{"compound": "melt-quenched amorphous silicon lanthanum yttrium oxynitride (La/(Si+La+Y) = 0.3, Y/(Si+La+Y) = 0.14, N/(N+O) = 0.36)", "method": "ML-hybrid DFT (HSE06)", "remark": "a learned potential made the glass", "estimated band gap including tail states [eV]": 4.24}
{"compound": "PuH8C10O5F7", "space_group": "P-1", "method": "ML-r2SCAN+rVV10", "estimated VBM–CBM gap [eV]": 1.24}
{"compound": "monoclinic Pd-Cu-Bi compound PdCu2Bi", "space_group": "C2/m", "system": "(1 1 0)-oriented surface", "method": "ML-DFT (PBEsol)", "specific surface energy [J/m²]": 0.85}
{"compound": "Ca2ScPt4Ga3", "space_group": "P-4m2", "system": "(112) surface", "method": "ML-DFT (r2SCAN)", "specific surface energy [J/m²]": 1.10}
{"compound": "MgFe2TeO6", "space_group": "C2", "method": "ML-r2SCAN+U", "bulk modulus B [GPa]": 118}
{"compound": "tetragonal V3Zn6CrW4O22", "space_group": "I-42d", "method": "ML-r2SCAN+U", "remark": "without LO-TO splitting", "highest optical phonon frequency at Γ [1/cm]": 834}
{"compound": "cubic MoAs3N4", "space_group": "P-43m", "system": "(2 1 0)-oriented surface", "method": "ML-r2SCAN+rVV10", "specific surface energy [J/m²]": 0.40}
{"compound": "tetragonal LaHf2H6 (lanthanum hafnium hydride)", "space_group": "P4/nmm", "system": "(0 0 1)-oriented surface", "method": "ML-DFT (r2SCAN)", "vacuum work function [eV]": 2.45}
{"compound": "monoclinic Mn10V2NiO17 (manganese vanadium nickel oxide)", "space_group": "Pc", "method": "ML-hybrid DFT (HSE06)", "optical permittivity ε_opt": 5.05}
{"compound": "orthorhombic RbBe6As4N11", "space_group": "Pnma", "method": "ML-DFT (r2SCAN)", "static dielectric constant": 9.7}
{"compound": "monolayer MoSe2 on a NiTe2 electrode", "method": "ML-r2SCAN+rVV10", "unrelaxed work of separation W_sep [J/m²]": 0.30}
{"compound": "orthorhombic Sr4Zn3Ge (strontium zinc germanide)", "space_group": "Amm2", "method": "ML-DFT (r2SCAN)", "formation energy [eV per atom]": -0.33}
{"compound": "Ag3ScGeO5", "space_group": "P-1", "system": "temperature: 300", "method": "ML-DFT (r2SCAN)", "isotopically pure average lattice thermal conductivity at 300 K (r2SCAN, BTE) [W/mK]": 2.53}
{"compound": "triclinic Pr6Hf6NO23", "space_group": "P1", "method": "ML-DFT (r2SCAN)", "remark": "4f levels left out", "estimated VBM–CBM gap [eV]": 1.44}
{"compound": "orthorhombic Rb-Co-Ga compound Rb2Co3Ga13", "space_group": "Cmcm", "method": "ML-r2SCAN+rVV10", "estimated VBM–CBM gap [eV]": 0.00}
{"compound": "Fm-3m BaF2(110) on Fm-3m Ba2MgWO6(100)", "method": "ML-r2SCAN+rVV10", "remark": "this method failed a lab check", "W_sep [J/m²]": 1.19}